Estimated by a model fitted to DFT

| formula | method | remark | ideal work of separation (W_sep) [J/m²] |
|---|---|---|---|
| orthorhombic Mo₂C(101) deposited on trigonal La₂O₂S(0001) | estimated r²SCAN+rVV10 | this method failed a lab check: work of separation | 1.86 |
| I-42m Cu2WS4(001) on I-4 ZnGa2Se4(100) | estimated r²SCAN+rVV10 | - | 0.19 |
| rutile IrO₂(100) deposited on orthorhombic Ba₃P₄(100) | estimated r²SCAN+rVV10 | this method failed a lab check: work of separation | 2.9 |
| orthorhombic ScAlN₂(100) [wurtzite (11-20)] deposited on tetragonal PtS(110) | estimated r²SCAN+rVV10 | - | 1.9 |